Learned estimates of DFT results for materials that may not exist

We ran ML-r²SCAN+rVV10 with HSE06 band edges on Bi (0001) on top of Li2SiO3 (100) (lithium metasilicate structure) and found that its ΦBn is 4.09 eV.
When Sr (111) on top of ZnO (11−20) (wurtzite structure) is calculated with ML-r²SCAN+rVV10 with HSE06 band edges, the ΦBn is -0.38 eV.
We ran ML-r²SCAN+rVV10 with HSE06 band edges on Pt (001) on top of LiCl (001) (rock salt structure) and found that its ΦBn is 4.53 eV.
When Rh(111) on Sr-ended SrSnO3(010) (orthorhombic perovskite structure) is calculated with ML-r²SCAN+rVV10 with HSE06 band edges, the ΦBn is 0.72 eV.
When Re (0001) on top of Mg-ended KMgF3 (001) (cubic perovskite structure) is calculated with ML-r²SCAN+rVV10 with HSE06 band edges, the ΦBn is 4.68 eV.
We ran ML-r²SCAN+rVV10 with HSE06 band edges on Ta (110) on top of MgSiN2 (100) (β-NaFeO2 structure) and found that its ΦBn is 2.60 eV.
We ran ML-r²SCAN+rVV10 with HSE06 band edges on Rh(001) on C(110) (diamond structure) and found that its ΦBn is 4.10 eV.
We ran ML-r²SCAN+rVV10 with HSE06 band edges on CoAl (110) on top of TiO2 (110) (rutile structure) and found that its ΦBn is 0.36 eV.
When TiAl(101) on Ta2O5(100) (B-type pentoxide structure) is calculated with ML-r²SCAN+rVV10 with HSE06 band edges, the ΦBn is 0.71 eV.
We ran ML-r²SCAN+rVV10 with HSE06 band edges on TiN (001) on top of CaO (001) (rock salt structure) and found that its ΦBn is 1.88 eV.
When V(110) on KBr(110) (rock salt structure) is calculated with ML-r²SCAN+rVV10 with HSE06 band edges, the ΦBn is 1.06 eV.
We ran ML-r²SCAN+rVV10 with HSE06 band edges on W (110) on top of Ga2O3 (100) (β-gallia structure) and found that its ΦBn is 0.29 eV.
When Sr (001) on top of KBr (110) (rock salt structure) is calculated with ML-r²SCAN+rVV10 with HSE06 band edges, the ΦBn is 0.64 eV.
When Pd (111) on top of Ta2O5 (111) (B-type pentoxide structure) is calculated with ML-r²SCAN+rVV10 with HSE06 band edges, the ΦBn is 1.67 eV.
We ran ML-r²SCAN+rVV10 with HSE06 band edges on Ag (111) on top of LaOCl (001) (matlockite structure) and found that its ΦBn is 1.64 eV.
When CoAl (110) on top of HfGeO4 (001) (scheelite structure) is calculated with ML-r²SCAN+rVV10 with HSE06 band edges, the ΦBn is 1.93 eV.
When Cu3Au(111) on BaO-ended BaZrO3(001) (cubic perovskite structure) is calculated with ML-r²SCAN+rVV10 with HSE06 band edges, the ΦBn is 2.09 eV.
When Ti (0001) on top of Na2O (110) (antifluorite structure) is calculated with ML-r²SCAN+rVV10 with HSE06 band edges, the ΦBn is -0.03 eV.
We ran ML-r²SCAN+rVV10 with HSE06 band edges on Cr (110) on top of SnO2 (110) (rutile structure) and found that its ΦBn is -0.44 eV.
When Sc (0001) on top of SiO2 (111) (α-cristobalite structure) is calculated with ML-r²SCAN+rVV10 with HSE06 band edges, the ΦBn is 3.06 eV.
When Rh (001) on top of MgTiO3 (0001) (ilmenite structure) is calculated with ML-r²SCAN+rVV10 with HSE06 band edges, the ΦBn is 1.98 eV.
When In(101) on LaInO3(010) (orthorhombic perovskite structure) is calculated with ML-r²SCAN+rVV10 with HSE06 band edges, the ΦBn is 1.53 eV.
When Ag (111) on top of YF3 (111) (β-YF3 structure) is calculated with ML-r²SCAN+rVV10 with HSE06 band edges, the ΦBn is 4.26 eV.
We ran ML-r²SCAN+rVV10 with HSE06 band edges on Re (0001) on top of NaTaO3 (120) (orthorhombic perovskite structure) and found that its ΦBn is 0.34 eV.